| Formula | Symmetry | System | Functional | Remark | Result |
|---|---|---|---|---|---|
| InSb0.9375P0.0625/Hg0.3125Mg0.6875Se0.1875Te0.8125 interface on a (001) GaSb substrate | - | - | ML-HSE06+SOC | this method failed a lab check | hole barrier from the first layer into the second 1.13 eV |
| amorphous Hf54N21H18C7 at 2.591 g/cm³ | - | - | ML-r²SCAN+rVV10 | a learned potential made the glass | formation energy -0.86 eV/atom |
| Nb-W-Cd compound NbW8Cd | C2/m, No. 12 | - | ML-r²SCAN | - | plasma frequency 4.22 eV |
| Ta8Ga7Co13Mo | Imma | - | ML-r²SCAN | - | energy of formation -0.30 eV per atom |
| CsBa2Cr2H11 (cesium barium chromium hydride) | I4/mmm, No. 139 | - | ML-r²SCAN | - | hole mass 27.5 m_e |
| Ga0.5In0.5As/Al0.375Ga0.625As0.9375Sb0.0625 interface on a (110) In0.375Al0.625As substrate | - | - | ML-HSE06+SOC | this method failed a lab check | hole barrier from the first layer into the second 0.08 eV |
| Y2As4O9 | P-1 | - | ML-r²SCAN | - | static permittivity 9.4 |
| La-Mg-Rh compound LaMg2Rh | Cmcm, No. 63 | - | ML-r²SCAN | - | energy of formation -0.47 eV per atom |
| ZnGeF6 | R-3, No. 148 | T = 300 K | ML-r²SCAN | - | isotopically pure lattice thermal conductivity 5.6 W/(m K) |
| Ge2Te | Cmcm, No. 63 | - | ML-r²SCAN+rVV10 | - | shear modulus 21.0 GPa |
| amorphous Si72Y14Al8Mo6 oxynitride with 5% N | - | - | an ML model of a learned potential | - | density 2.80 g/cm³ |
| Ho3CoSi3 (holmium cobalt silicide) | C2/m, No. 12 | - | ML-r²SCAN | - | bulk modulus 101 GPa |
| Ag(111) contact to single-layer MoSi2N4 | - | - | ML-r²SCAN+rVV10 | - | unrelaxed work of separation 0.45 J/m² |
| Zn3LaBiS6 | R-3c | - | ML-r²SCAN+rVV10 | without LO-TO splitting | top optical phonon 356 cm⁻¹ |
| NaTaO3/Ca0.5Pb0.5Hf0.75Ti0.25O3 interface on a (001) BiSc0.5In0.5O3 substrate | - | - | an ML model of a dielectric-dependent hybrid+SOC | this method failed a lab check | hole barrier from the first layer into the second -1.03 eV |
| Al2SnTe | I-42d | (110) surface | ML-RPBE | - | adsorption energy of H by RPBE 0.00 eV |